{"compound": "Pm-3m HfRu(110) on Pm-3m SrMnO3(100)", "method": "ML-r2SCAN+rVV10", "remark": "this method failed a lab check", "work of separation W_sep [J m-2]": 4.63}